Estimated by a model fitted to DFT

sinoite (Si2N2O), single Li atom replacing Si immediately neighbouring one B atom in place of a host Si atom / ML-HSE06 / reaction energy gain for B_Si(-1) + Li_Si(-2) → B_Si–Li_Si(-3): -0.64 eV
4H-SiC, F_Si-F_Si complex / estimated HSE06 / complex binding energy, F_Si(+1) + F_Si(+1) → F_Si–F_Si(+2): 1.66 eV
diamond, C_i interstitial paired with a Ni_i interstitial / estimated HSE06 / energy released by the reaction C_i(-1) + Ni_i(-1) → C_i–Ni_i(-2): 2.98 eV
cubic In2O3, carbon interstitial beside a Cl_O substitution / estimated HSE06 / binding energy of the +1 complex: -0.04 eV